Machine-learning estimates, not calculations

α-Al2O3 in R-3c, nearest-neighbor pair of an extra, interstitial Cl atom and Sr at an Al site by ML-predicted HSE06 → binding energy associated with Sr_Al(-1) + Cl_i(0) → Sr_Al–Cl_i(-1) 0.64 eV
quartz-type GeO2, Zn on Ge's site next to a vacancy of O by ML-predicted HSE06 → pair binding energy at total charge +2 1.65 eV
zinc-blende ZnS, single As atom replacing S directly beside the P_S substitutional defect by ML-estimated HSE06 → fixed-charge binding energy (q = 0) 0.91 eV
2H-WSe2, C on W's site next to Ge on W's site by ML-HSE06 → reaction energy gain for C_W(-1) + Ge_W(-2) → C_W–Ge_W(-3) -0.48 eV
sphalerite-type CdTe, Al-on-Cd substitution directly beside the Co_i defect by ML-HSE06 → stabilization energy of the pair in Al_Cd(+1) + Co_i(+1) → Al_Cd–Co_i(+2) -0.28 eV
Si-I, single Co interstitial as a nearest neighbour of P occupying one Si site by ML-predicted HSE06 → binding energy (positive if they attract) (Fermi level at mid-gap) -0.53 eV
zinc-blende ZnSe in F-43m, Al substituting for Zn adjacent to the C_i defect by ML-estimated HSE06 → binding energy evaluated at mid-gap 0.36 eV
hafnon, HfSiO4, K on Si's site next to Zr on Hf's site by ML-predicted HSE06 → fixed-charge binding energy (q = -3) 0.29 eV
polar orthorhombic HfO2, Al on Hf's site next to Be on Hf's site by ML-estimated HSE06 → binding energy (attraction positive) for Al_Hf(-1) + Be_Hf(-2) → Al_Hf–Be_Hf(-3) 0.05 eV
wurtzite AlN, substitutional Mo on the Al site adjacent to the O-on-N substitution by surrogate HSE06 → association energy for Mo_Al(-1) + O_N(-1) → Mo_Al–O_N(-2) 1.77 eV
α-quartz SiO2, P in place of one O atom beside Hf substituting for Si by ML-predicted HSE06 → binding energy, neutral complex from neutral partners 0.28 eV
4H-SiC, substitutional Ga on the Si sublattice beside Ag replacing a Si atom by surrogate HSE06 → fixed-charge binding energy for Ag_Si(+1) + Ga_Si(0) → Ag_Si–Ga_Si(+1) 0.26 eV
monoclinic ZrO2, nearest-neighbour configuration of substitutional N on the O site and W at a site normally held by Zr by ML-HSE06 → energy lowering upon pairing, N_O(-1) + W_Zr(-1) → N_O–W_Zr(-2) -0.08 eV
hexagonal La2O3 in P-3m1, single S atom replacing O adjacent to Y at a site normally held by La by surrogate HSE06 → Fermi-level-dependent binding energy at mid-gap 0.33 eV
SiGe, ordered as zinc blende (the real alloy is random), complex of C substituting for Si and a Zn atom occupying a Si site by ML-predicted HSE06 → complex binding energy for total charge 0 0.21 eV
zinc-blende InP, nearest-neighbor pair of an extra, interstitial lithium atom and tin substituting for indium by ML-estimated HSE06 → binding energy (positive if they attract) (between neutral defects) -0.3 eV
HfZrO4 in Pc, B on the Hf site next to Sc substituting for Hf, an ordered alloy by estimated HSE06 → binding energy of the complex formed via B_Hf(-2) + Sc_Hf(-1) → B_Hf–Sc_Hf(-3) -0.13 eV
ZnTe in F-43m, Te monovacancy in the first coordination shell of the Te monovacancy by estimated HSE06 → binding energy with the Fermi level at the valence band's top -1.1 eV
cubic BN, complex of Ga on the B sublattice and a vacancy left by a missing N atom at nearest-neighbour separation by ML-HSE06 → binding energy (positive if they attract) (Ga_B(0) + v_N(+2) → Ga_B–v_N(+2)) 1.82 eV
wurtzite GaN, Ge atom occupying a Ga site next to Hf substituting for Ga by ML-estimated HSE06 → E_B (neutral) -0.43 eV
fluorite CaF2, complex of Cl on the F sublattice and a single Li interstitial at nearest-neighbour separation by ML-estimated HSE06 → binding energy for Cl_F(+1) + Li_i(+1) → Cl_F–Li_i(+2) -0.23 eV
2H-WS2 in P63/mmc, nearest-neighbour configuration of F at an interstitial site and a vacancy left by a missing S atom by ML-estimated HSE06 → binding energy with the Fermi level at the conduction band's bottom 0.37 eV
diamond (C), S_C-Te_C pair by ML-HSE06 → binding energy of the neutral pair 2.71 eV
rhombohedral LaAlO3, complex of substitutional B on the La sublattice and an extra, interstitial Co atom by estimated HSE06 → binding energy (positive if they attract) (Fermi level at the valence band's top) 0.88 eV
β-Ga2O3 in C2/m, C substituting for Ga paired with Mo substituting for Ga by surrogate HSE06 → pair binding energy for a Fermi level at the conduction band's bottom 0.35 eV
rock-salt MgO, Fe_Mg substitution next to rhenium substituting for magnesium by ML-HSE06 → pair binding energy for a Fermi level at mid-gap 0.18 eV
rutile SnO2 in P42/mnm, Lu on Sn's site next to Zn on Sn's site by ML-predicted HSE06 → pair binding energy at total charge -2 0.19 eV
cuprite Cu2O, Ge_Cu-V_Cu pair by surrogate HSE06 → binding energy for all-neutral constituents 1.98 eV
β-Si3N4, nearest-neighbor pair of a vacancy on the N site and a N vacancy by surrogate HSE06 → binding energy with pair and constituents neutral 1.67 eV
ZrSiO4 in I41/amd, Te on O's site next to W on Zr's site by surrogate HSE06 → charge-neutral pair binding energy 0.83 eV
bixbyite In2O3, Mo_In substitutional defect next to an interstitial H atom by surrogate HSE06 → binding energy (positive if they attract) (Fermi level at the host's own trapped hole's level) -0.93 eV
wurtzite ZnO, Te in place of one O atom beside Ga on the Zn site by estimated HSE06 → neutral binding energy 0.05 eV